About these data: all values are estimated by a machine-learned model of the named method and are neither calculated nor measured. Some random noise has been added.

The best-site segregation energy (interface minus semiconductor interior) that estimated r2SCAN assigns to the Zn interstitial at the buried interface of PdGe-covered Si(001) (remark: an idealized interface) is -2.5 eV.
Question: For an interstitial Al atom at the interface that SiGe(001) forms with Ta5Si3 (remark: an idealized interface), what is the bulk-to-interface segregation energy in estimated r2SCAN? Answer: -3.0 eV.
Estimated r2SCAN interfacial dopant segregation energy for the Lu/SiGe(001) interface with a substitutional Bi atom (remark: an idealized interface): -1.61 eV.
In the estimated r2SCAN description of Ni2P on Ge(001) with an interstitial B atom at the interface (remark: an idealized interface), the interfacial segregation energy is about -3.05 eV.
Estimated r2SCAN dopant segregation energy (best interface site relative to the semiconductor interior, negative if the interface is preferred) for the vanadium interstitial at the Si(110) face beneath a layer of Zr3Au (remark: an idealized interface): -2.4 eV.
Estimated r2SCAN puts the segregation energy for the B-on-Si substitution at an interface site in the LaC2/Si(001) stack (remark: an idealized interface) at -1.32 eV.
For interstitial Sc sitting between the TiSi2 film and the Ge(001) surface (remark: an idealized interface), estimated r2SCAN gives the segregation energy (minimum dopant energy over interface sites minus its energy within the semiconductor) as -2.5 eV.
Evaluating the segregation energy per atom (most stable interface position minus a position inside the semiconductor) for the Ni4B3 (relaxed from COD 1510942)/Si(001) heterointerface hosting one Au atom in an interstitial position (remark: an idealized interface) with estimated r2SCAN gives -2.5 eV.
For the B interstitial at the interface that Si(001) forms with Sb (remark: an idealized interface), the interface segregation energy expected from estimated r2SCAN is about -2.1 eV.
